Properties predicted by machine learning for possibly hypothetical materials (not calculations):

Crystal & Functional & Remark & Contact angle [°] \\
\hline
Cr(110)–B-terminated rhenium diboride-structured ReB$_{2}$(0001) interface & ML-r²SCAN+rVV10 & this method failed a lab check & 69 \\
Ir(001) on KBr(001) (rock salt structure) & ML-r²SCAN+rVV10 & this method failed a lab check & 146 \\
Zn(0001)–V-terminated 211 MAX-structured V$_{2}$AlC(0001) interface & ML-r²SCAN+rVV10 & this method failed a lab check & 1 \\
RuAl(110)–pseudobrookite-structured Ta$_{3}$N$_{5}$(110) interface & ML-r²SCAN+rVV10 & this method failed a lab check & 103 \\
Os(0001)–rhombohedral trifluoride-structured AlF$_{3}$(11$\bar{2}$0) interface & ML-r²SCAN+rVV10 & this method failed a lab check & 153 \\
Sb(0001) on VSi2(11−21) (C40 structure) & ML-r²SCAN+rVV10 & this method failed a lab check & 0 \\
Ni(111)–ilmenite-structured ZnTiO$_{3}$(0001) interface & ML-r²SCAN+rVV10 & this method failed a lab check & 118 \\
Ta(110) on B-ended ZrB2(0001) (aluminium diboride structure) & ML-r²SCAN+rVV10 & this method failed a lab check & 4 \\
Ag(001)–Li-terminated γ-LiAlO2-structured LiAlO$_{2}$(101) interface & ML-r²SCAN+rVV10 & this method failed a lab check & 125 \\
Mg(0001)–TiSi$_{2}$(010) (C54 type) interface & ML-r²SCAN+rVV10 & this method failed a lab check & 0 \\
Ba(110)–spinel-structured MgAl$_{2}$O$_{4}$(001) interface & ML-r²SCAN+rVV10 & this method failed a lab check & 63 \\
CuPd(110)–C49-structured HfSi$_{2}$(111) interface & ML-r²SCAN+rVV10 & this method failed a lab check & 43 \\
Nb(110)–Zr-terminated orthorhombic perovskite-structured SrZrO$_{3}$(010) interface & ML-r²SCAN+rVV10 & this method failed a lab check & 106 \\
Tl(0001) on WO3(−101) (monoclinic tungsten trioxide structure) & ML-r²SCAN+rVV10 & this method failed a lab check & 63 \\
V(110) on Si2N2O(110) (sinoite structure) & ML-r²SCAN+rVV10 & this method failed a lab check & 89 \\
Pb(001) on MoB(110) (α-MoB structure) & ML-r²SCAN+rVV10 & this method failed a lab check & 0 \\
Os(0001) on Pd2Si(0001) (Fe2P structure) & ML-r²SCAN+rVV10 & this method failed a lab check & 90 \\
Rh(111)–aluminium diboride-structured YB$_{2}$(10$\bar{1}$1) interface & ML-r²SCAN+rVV10 & this method failed a lab check & 57 \\
Pb(111)–delafossite-structured CuAlO$_{2}$(01$\bar{1}$2) interface & ML-r²SCAN+rVV10 & this method failed a lab check & 79 \\
K(110)–C40-structured TaSi$_{2}$(0001) interface & ML-r²SCAN+rVV10 & this method failed a lab check & 0 \\
CuAu(101)–ZrO$_{2}$($\bar{1}$11) (baddeleyite type) interface & ML-r²SCAN+rVV10 & this method failed a lab check & 111 \\
Y(0001)–Sr-terminated orthorhombic perovskite-structured SrZrO$_{3}$(010) interface & ML-r²SCAN+rVV10 & this method failed a lab check & 71 \\
In(101)–thortveitite-structured Sc$_{2}$Si$_{2}$O$_{7}$(111) interface & ML-r²SCAN+rVV10 & this method failed a lab check & 98 \\
Nb(110)–TiSi$_{2}$(010) (C54 type) interface & ML-r²SCAN+rVV10 & this method failed a lab check & 48 \\
Ni(001)–zabuyelite-structured Li$_{2}$CO$_{3}$(001) interface & ML-r²SCAN+rVV10 & this method failed a lab check & 145 \\
Pt$_{3}$Sn(111)–γ-LiAlO2-structured LiAlO$_{2}$(100) interface & ML-r²SCAN+rVV10 & this method failed a lab check & 130 \\
Ir(001) on Sn-ended Zr2SnC(0001) (211 MAX structure) & ML-r²SCAN+rVV10 & this method failed a lab check & 76 \\
Re(0001)–cubic perovskite-structured SrVO$_{3}$(110) interface & ML-r²SCAN+rVV10 & this method failed a lab check & 118 \\
TiN(001)–rock salt-structured HfC(001) interface & ML-r²SCAN+rVV10 & this method failed a lab check & 102 \\
RuAl(110) on Pb-ended PbTiO3(100) (tetragonal perovskite structure) & ML-r²SCAN+rVV10 & this method failed a lab check & 129 \\
Ru(0001) on Ti5Si3(10−10) (Mn5Si3 structure) & ML-r²SCAN+rVV10 & this method failed a lab check & 55 \\
Pt(111)–Al-terminated 211 MAX-structured Ta$_{2}$AlC(0001) interface & ML-r²SCAN+rVV10 & this method failed a lab check & 0 \\